Estimates, from a fitted model

Columns: ML-estimated longitudinal sound velocity [mm/μs]; ML-estimated thermal conductivity [W/(m K)]; ML-estimated Debye temperature [K]
Hf5Ag4 3.91 25.9 240
K$_{0.96}$Rb$_{0.04}$TlS$_{5}$ 2.86 0.76 180
Ba$_{0.99}$K$_{0.01}$ (Im-3m, no. 229) 2.13 16.6 110
MgBeGe$_{2}$As$_{4}$ 5.1 9.8 350
GaFe3S2 5.2 4.28 350
ZrCrFe 5.4 13.3 370
LuNi$_{0.97}$Co$_{0.03}$Sb 4.47 3.84 320
Y$_{0.02}$Mg$_{2.98}$Sb$_{2}$ 3.89 1.60 230
IBr$_{3}$ 1.97 0.76 110
ZrMn2Ir 4.65 9.7 300
Fe$_{2}$SiO$_{3.2}$S$_{0.8}$ 6.4 2.78 450
HgAlGe4N4 5.3 5.7 380
YRhSb 4.70 10.1 270
Tl$_{2}$Au$_{4}$Te$_{3}$ 2.16 1.24 110
ZnGd$_{2}$O$_{4}$ 5.2 3.53 370
EuGa$_{2}$RuSe$_{6}$ 3.40 1.11 210
Li4SnS4 4.60 2.75 330
V5NbC6 9.5 31.5 910
K$_{2}$Zn$_{3}$SnP$_{4}$ 4.58 2.48 300
LuNi0.9Co0.1Sb 4.46 2.99 310
ScCo3 5.4 25.3 360
K2SnAs2 3.06 1.27 180
NaCr$_{5}$O$_{8}$ 7.5 5.5 570
F$_{2}$ 2.49 2.33 160
Li$_{7}$TaAs$_{4}$ 4.23 2.57 310
Al$_{3}$CoSi$_{2}$ 7.7 24.7 570
Sr0.45K0.55Ni2As2 3.87 15.3 230
Ba$_{0.42}$Pd$_{4}$Sb$_{6.23}$Sn$_{5.77}$ 3.94 12.8 230
La0.92Dy0.08Zn0.8Sb2 3.83 9.6 240
Mg$_{2}$Si$_{0.351}$Ge$_{0.039}$Sn$_{0.6}$Bi$_{0.01}$ (Fm-3m, no. 225) 5.6 3.20 400
Ti$_{2}$CTe 6.1 20.7 470
K$_{0.68}$Ti$_{0.32}$CoSi 4.88 18.3 300